Machine-learning estimates for known or invented materials.

We ran ML-r2SCAN+rVV10 with HSE06 band edges on NbSe₂/1L-Sb₂Te₃ (remark: this method failed a lab check) and found that its electron barrier is 0.55 eV.
We ran ML-DFT (r2SCAN) on a neutral platinum monovacancy in hexagonal PtV₄S₈ (space group P6₃/mmc) (platinum chemical potential at its upper limit) and found that its formation energy is 0.67 eV.
We ran ML-DFT-PBEsol on trigonal Ca₂₀In₃GeIr₄Os₁₂ (space group P3̄) and found that its shear modulus is 27.5 GPa.
We ran ML-r2SCAN+rVV10 on Pnna GeAsSe(001) on Fm-3m Fe3Al(110) (remark: this method failed a lab check) and found that its work of separation is 1.66 J/m².
When hexagonal SrAu₃Bi₃(123̄1) (space group P6₃/m) is calculated with ML-DFT (r2SCAN), the adsorption energy of O by r2SCAN is 0.27 eV.
We ran ML-r2SCAN+rVV10 on amorphous Cu61Bi30La9 oxide (remark: a learned potential made the glass) and found that its density is 6.93 g/cm³.
When amorphous Ni56Ba26Ir18 oxide is calculated with ML-r2SCAN with HSE06's shift (remark: a learned potential made the glass; this method failed a lab check), the estimated Tauc gap is 3.45 eV.
When monoclinic BaSr₃Zn₂ (space group C2/m) is calculated with ML-DFT (r2SCAN), the plasma frequency is 2.16 eV.
When a single indium impurity atom in hexagonal Sn (space group P6₃/mmc) is calculated with ML-DFT (r2SCAN), the heat of solution from its element is 0.30 eV.
When monoclinic Na₄YbGe₂Se₆(0 0 1) (space group C2) is calculated with ML-DFT (r2SCAN), the ionization energy is 2.63 eV.
When Ba3LaAlGeO8 (space group C2) is calculated with ML-hybrid DFT (HSE06), the electronic permittivity is 3.46.
When trigonal Rb₂TiF₆ (space group P3̄1m) is calculated with ML-r2SCAN+rVV10, averaged at 300 K, the mean hole mass is 19.9 mₑ.
When orthorhombic Mg₂Cr₃CdO₁₂ (space group Pbam) is calculated with ML-DFT (r2SCAN), the formation energy is -2.06 eV/atom.
We ran an ML model of a dielectric-dependent hybrid + spin-orbit coupling on β-Ga2O3/β-In0.5Ga1.5O3 on β-Al1.25In0.5Ga0.25O3(−201) (remark: this method failed a lab check) and found that its hole barrier from the first layer into the second is -0.29 eV.
When glassy Nb₃₃As₂₉Te₃₈ is calculated with ML-r2SCAN+rVV10 (remark: a learned potential made the glass), the formation energy is -0.26 eV/atom.
When rhombohedral MgInGaS₄ (space group R32) is calculated with ML-r2SCAN+rVV10, the shear modulus is 17.8 GPa.
When Se on P's site in CuP10 (space group P-1) is calculated with ML-r2SCAN+rVV10 with HSE06 band edges (remark: further charges may be stable), the transition level above valence band (0/-1) is 1.46 eV.
We ran ML-r2SCAN+rVV10 on monolayer ZrSe3 on TaC(100) and found that its unrelaxed work of separation is 1.32 J/m².
When glassy Ge₂₀Te₈S₇₂ is calculated with an ML model of a learned potential, the density is 2.62 g/cm³.
We ran ML-HSE06 + spin-orbit coupling on an Al₀.₉₃₇₅Ga₀.₀₆₂₅P₀.₀₆₂₅Sb₀.₉₃₇₅/In₀.₆₂₅Al₀.₃₇₅As₀.₈₁₂₅Sb₀.₁₈₇₅ heterostructure on InP₀.₄₃₇₅Sb₀.₅₆₂₅(001) (remark: this method failed a lab check) and found that its hole barrier from the first layer into the second is 0.05 eV.
When a neutral oxygen monovacancy in rhombohedral Ag₂Ta₄O₁₁ (space group R3̄c) (oxygen chemical potential at its upper limit) is calculated with ML-DFT (r2SCAN), the formation energy is 4.64 eV.
We ran ML-HSE06 + spin-orbit coupling on an AlₓGa₁₋ₓAs (x = 0.25)/In₀.₃₁₂₅Ga₀.₆₈₇₅As₀.₈₁₂₅P₀.₁₈₇₅ heterostructure on Al₀.₃₇₅Ga₀.₆₂₅As(110) (remark: this method failed a lab check) and found that its electron barrier from the first layer into the second is -0.32 eV.
When tetragonal NaAlO₂ (space group I4cm) is calculated with ML-DFT (r2SCAN), the mean linear thermal expansion at 300 K is 11.7 ppm/K.
When Nb2PTe2 (space group R-3m) is calculated with ML-r2SCAN+rVV10, the plasma frequency is 3.43 eV.
We ran ML-DD-RSH-CAM on lithium substituting for magnesium in monoclinic Ba₂Mg₃F₁₀ (space group C2/m) (remark: further charges may be stable) and found that its transition level above valence band (0/-1) is 3.58 eV.
When LiI(H₂O)₂ in bilayer form is calculated with ML-r2SCAN+rVV10 (remark: this method failed a lab check), the work of separation is 0.346 J/m².
When Co (101̄0)/1L-GaTe is calculated with ML-r2SCAN+rVV10, the unrelaxed work of separation is 1.02 J/m².
We ran ML-DFT (r2SCAN) on RbNbN2 (space group Pbca) and found that its shear modulus is 27.5 GPa.
When Na and Nb on each other's sites in Na2Nb2MoS6 (space group R32) (charge: 0) is calculated with ML-r2SCAN+rVV10, the energy to exchange two nearby atoms is 4.51 eV.
We ran ML-HSE06 + spin-orbit coupling on an In₀.₈₇₅Ga₀.₁₂₅As₀.₃₁₂₅P₀.₆₈₇₅/InₓAl₁₋ₓP (x = 0.5625) heterostructure on InP(001) (remark: this method failed a lab check) and found that its electron barrier from the first layer into the second is 0.53 eV.
We ran ML-hybrid DFT (HSE06) on K2CdTe2 (space group Ibam) and found that its electronic permittivity is 4.55.
When Si migration by the interstitial mechanism in Si4Sb3As (space group P-43m) (charge: 3, path: the easiest) is calculated with ML-r2SCAN+rVV10 on a learned potential's paths, the migration barrier is 0.62 eV.